Estimates, from a fitted model

A: S₂Tl₂La₁₁O₂₅ has an ML-estimated highest zone-centre phonon frequency of 942 cm^-1.